Estimates, from a fitted model

Columns: ML-estimated atomic volume Ω [Å³/atom]; ML-estimated shear modulus [GPa]; ML-estimated bulk modulus K [GPa]
Sr3Si2B3SbO14: 12.03 52 102
CsBr2 (Pnna): 41.6 4.22 9.7
TaTl2AgSe4: 28.1 8.0 22.0
Pr2Zn3Cu9P7: 15.38 51 101
KY2Rb3Se5: 33.5 14.2 27.1
NdFeGa: 20.0 31.1 75
Na2Ti(HO)6: 9.41 22.0 37.3
YB2Be3: 10.43 125 139
CrF9Mg3: 11.28 52 88
CsLiH4SeO5: 13.24 9.8 19.0
TaGaTe4: 28.8 18.2 28.5
CsTi3C2P6F25: 15.41 8.9 15.8
Ni3Te3As: 19.50 25.0 56
Ho3Co3Pt2Si: 16.92 58 135
Ca2Ni3B5 (No. 5): 11.80 76 135
Ce3RuI3 (No. 11): 34.8 12.5 27.1
IrMnSm4 (No. 216): 26.4 21.2 58
PbI4: 44.2 5.6 10.8
F2Nd2SSr2Ti2: 22.9 30.5 54
KLaFeBr3Cl3: 28.6 10.1 22.7
Sr3AlHO4: 14.21 53 88
Sr2CdTi2B2O10: 11.87 53 118
TeP2As4O14: 14.26 22.2 35.7
Cs2CoAs2CO6: 18.87 15.2 34.1